The (11-20) surface of Sc3NbAl8 in R3m was studied in ML-DFT-r2SCAN, where its work function equals 4.21 eV. Within ML-DFT-PBEsol, the (131) surface of YGe3 in Cmcm is found to have a work function of 3.90 eV. The (001) surface of C11H23N3OS2 in P-1 was studied in ML-DFT-r2SCAN, where its surface energy equals 0.07 J/m². The (102) face of calcium bismuth oxide (Ca$_4$Bi$_2$O$_9$) in P2$_1$/c was studied in ML-DFT-r2SCAN, where its ionization potential equals 5.27 eV. The point defect Bi$_\text{S}$ in Tl$_3$SbS$_3$ in R3m (optimal growth conditions for forming the defect) was studied in ML-r2SCAN+rVV10 with HSE06 band edges (remark: further charges may be stable), where its formation energy with Fermi level in mid gap equals 1.43 eV. The point defect V$_\text{O}^{0}$ in iridium zirconium oxide (IrZr$_7$O$_{16}$) in P$\bar{4}$2m (O-rich) was studied in ML-DFT-r2SCAN, where its formation energy equals 3.06 eV. Within ML-r2SCAN+rVV10, a-Bi$_{0.83}$Ca$_{0.17}$O$_x$N$_y$ (N/(N+O) = 0.12) (remark: a learned potential made the glass) is found to have a Young's modulus of 42.0 GPa. Within ML-DFT-r2SCAN, ErPd3Si2 in Imma is found to have a plasma frequency of 3.32 eV. a-Ta$_2$O$_5$-SiO$_2$-Bi$_2$O$_3$-La$_2$O$_3$ (33.3 mol% SiO$_2$, 12.5 mol% Bi$_2$O$_3$ and 11.7 mol% La$_2$O$_3$, balance Ta$_2$O$_5$) was studied in ML-DFT-r2SCAN (remark: a learned potential made the glass), where its static dielectric constant equals 16.8. The point defect V$_\text{In}^{0}$ in yttrium zinc indium sulfide (YZnInS$_4$) in Imma (In-rich) was studied in ML-DFT-r2SCAN, where its formation energy equals 5.28 eV. Within ML-r2SCAN with hybrid band edges, amorphous Ge1O1.22N0.52 on InGaAs2 (remark: a learned potential made the glass; this method failed a lab check) is found to have an electron barrier of 1.42 eV. rock-salt CdO(100) grown on cubic BaO(100), fit 2 was studied in ML-r2SCAN+rVV10 with HSE06 band edges, where its valence offset (film less substrate) equals -0.33 eV. Pd4SnGa3 in P-6m2 was studied in ML-DFT-PBEsol, where its shear modulus equals 45.1 GPa. The (101) face of cesium metaphosphate in Pnma was studied in ML-r2SCAN+rVV10, where its ionization potential equals 5.57 eV. The (20$\bar{1}$) face of LiLaC$_2$N$_4$ in P2$_1$/m was studied in ML-r2SCAN+rVV10, where its ionization potential equals 5.55 eV. Within ML-r2SCAN+rVV10, cubic GeTe(111) deposited on cubic Cu$_3$NbS$_4$(100) (remark: this method failed a lab check) is found to have a work of separation of 0.70 J/m². the Al$_{0.1875}$In$_{0.8125}$P/In$_{0.4375}$Al$_{0.5625}$As$_{0.625}$P$_{0.375}$ heterojunction on GaAs(001) was studied in ML-HSE06 with spin–orbit coupling (remark: this method failed a lab check), where its electron barrier from the first layer into the second equals 0.13 eV. a-As$_{28}$Se$_{72}$ was studied in ML-DFT-HSE06 (remark: a learned potential made the glass), where its estimated gap without tail states equals 2.16 eV. Within ML-DFT-r2SCAN, the point defect V$_\text{N}^{0}$ in barium copper silver nitride (Ba$_2$CuAgN) in P2$_1$/m (N-rich) is found to have a formation energy of 1.34 eV. Within ML-GW (G0W0 from r2SCAN), LiCa3SbO6 in R-3c is found to have an estimated band gap of 6.31 eV. Within an ML model of a dielectric-dependent hybrid with spin–orbit coupling, the β-Ga$_{1.25}$Al$_{0.75}$O$_3$/β-AlGa$_{0.5}$In$_{0.5}$O$_3$ heterojunction on β-AlGaO$_3$(001) (remark: this method failed a lab check) is found to have a hole barrier from the first layer into the second of -0.22 eV. Cr in dilute solid solution in body-centered tetragonal indium was studied in ML-DFT-r2SCAN, where its heat of solution from its element equals 0.83 eV. Within ML-r2SCAN+rVV10 with HSE06 band edges, an Ir(111) coating on ZnF$_2$(110) (rutile structure) is found to have an electron barrier of 2.04 eV. Within an ML model of a dielectric-dependent hybrid with spin–orbit coupling, the KSb$_{0.25}$Nb$_{0.75}$O$_3$/YScO$_3$ heterojunction on Ba$_{0.5}$Pb$_{0.5}$Hf$_{0.75}$Ti$_{0.25}$O$_3$(001) (remark: this method failed a lab check) is found to have a hole barrier from the first layer into the second of 0.03 eV.